Machine-learning estimates (not calculations).

We ran ML-r2SCAN meta-GGA on KBi(WO4)2 (R32) and found that its hole effective mass m<sub>h</sub>* is 2.12 m₀.
We ran ML-r2SCAN meta-GGA on NbZrLi<sub>3</sub>Te<sub>2</sub>O<sub>12</sub> (P1) and found that its hole effective mass m<sub>h</sub>* is 3.9 m₀.
We ran ML-r²SCAN+rVV10 on RbSnBrCl2 (P21/m) and found that its hole effective mass m<sub>h</sub>* is 1.15 m₀.
When LiSb<sub>3</sub>O<sub>8</sub> (P2<sub>1</sub>/c) is calculated with ML-r2SCAN meta-GGA, the hole effective mass m<sub>h</sub>* is 3.9 m₀.
We ran ML-r²SCAN+rVV10 on MgBaGeS<sub>4</sub> (Fdd2) and found that its hole effective mass m<sub>h</sub>* is 2.16 m₀.
We ran ML-r²SCAN+U on Sr16Sc7CrW8O48 (P-1) and found that its hole effective mass m<sub>h</sub>* is 4.9 m₀.
We ran ML-r2SCAN meta-GGA on Sr2ThO4 (Pbam) and found that its hole effective mass m<sub>h</sub>* is 3.4 m₀.
We ran ML-r²SCAN+rVV10 on K2Li2SSe (P4mm) and found that its hole effective mass m<sub>h</sub>* is 1.44 m₀.
We ran ML-r²SCAN+rVV10 on As2TeS2 (C2) and found that its hole effective mass m<sub>h</sub>* is 0.72 m₀.
When C4H8ZnO7 (P-1) is calculated with ML-r²SCAN+U+rVV10, the hole effective mass m<sub>h</sub>* is 8.0 m₀.
We ran ML-r2SCAN meta-GGA on CuCrAl<sub>2</sub>Na<sub>2</sub>S<sub>6</sub> (R-3m) and found that its hole effective mass m<sub>h</sub>* is 1.63 m₀.
We ran ML-r2SCAN meta-GGA on Hg6Ge2O7 (C2/m) and found that its hole effective mass m<sub>h</sub>* is 0.98 m₀.
We ran ML-r2SCAN meta-GGA on BaClF (P4/nmm) and found that its hole effective mass m<sub>h</sub>* is 3.3 m₀.
We ran ML-r²SCAN+rVV10 on C3H4KN3OS3 (P-1) and found that its hole effective mass m<sub>h</sub>* is 5.6 m₀.
We ran ML-r²SCAN+rVV10 on ordered InAgI<sub>0.5</sub>Br<sub>0.75</sub>Cl<sub>0.75</sub> (I-42m) and found that its hole effective mass m<sub>h</sub>* is 0.88 m₀.
When SnFe<sub>2</sub>Nb<sub>2</sub>Te (P-4m2) is calculated with ML-r²SCAN+rVV10, the hole effective mass m<sub>h</sub>* is 0.92 m₀.
We ran ML-r²SCAN+rVV10 on RbBiS2 (R-3m) and found that its hole effective mass m<sub>h</sub>* is 1.55 m₀.
When Ga<sub>2</sub>Cu<sub>3</sub>MgSb<sub>2</sub>O<sub>12</sub> (Pn-3) is calculated with ML-r2SCAN meta-GGA, the hole effective mass m<sub>h</sub>* is 8.6 m₀.
When CdMg<sub>2</sub>Te<sub>3</sub> (C2/c) is calculated with ML-r2SCAN meta-GGA, the hole effective mass m<sub>h</sub>* is 0.54 m₀.
When Ti<sub>4</sub>Sc<sub>5</sub>O<sub>15</sub> (P2<sub>1</sub>/c) is calculated with ML-r²SCAN+U, the hole effective mass m<sub>h</sub>* is 11.5 m₀.
We ran ML-r²SCAN+U on NiZnCaF<sub>6</sub> (P-31c) and found that its hole effective mass m<sub>h</sub>* is 25.1 m₀.
We ran ML-r2SCAN meta-GGA on Mo<sub>7</sub>In<sub>8</sub>Mn<sub>3</sub>O<sub>36</sub> (P1) and found that its hole effective mass m<sub>h</sub>* is 19.1 m₀.
We ran ML-r²SCAN+rVV10 on ZrSi2Se6 (R3) and found that its hole effective mass m<sub>h</sub>* is 1.23 m₀.
We ran ML-r²SCAN+rVV10 on EuBaSiS<sub>4</sub> (P-1) and found that its hole effective mass m<sub>h</sub>* is 33 m₀.
When Re<sub>2</sub>Na<sub>10</sub>Ge<sub>3</sub>O<sub>18</sub> (Pbcn) is calculated with ML-r²SCAN, averaged at 300 K, over all directions, the average effective mass of holes is 21.2 m₀.
When AcCs<sub>3</sub>Sb<sub>2</sub>O<sub>6</sub> (P1) is calculated with ML-r2SCAN meta-GGA, the hole effective mass m<sub>h</sub>* is 2.47 m₀.
When CsGdIBr3 (C2/c) is calculated with ML-r²SCAN+rVV10, the hole effective mass m<sub>h</sub>* is 2.41 m₀.
We ran ML-r²SCAN+rVV10 on Hf<sub>3</sub>CeSr<sub>4</sub>P<sub>8</sub> (C2) and found that its hole effective mass m<sub>h</sub>* is 0.68 m₀.
When RbLiP2O6 (C2/c) is calculated with ML-r2SCAN meta-GGA, the hole effective mass m<sub>h</sub>* is 10.3 m₀.
When ZnS<sub>2</sub>O<sub>6</sub>·6H<sub>2</sub>O (P-1) is calculated with ML-r²SCAN+rVV10, the hole effective mass m<sub>h</sub>* is 11.2 m₀.
We ran ML-r²SCAN+U on β-CoB<sub>4</sub>O<sub>7</sub> and found that its hole effective mass m<sub>h</sub>* is 10.2 m₀.
We ran ML-r²SCAN+rVV10 on BiLuS<sub>3</sub> (Pnma) and found that its hole effective mass m<sub>h</sub>* is 1.16 m₀.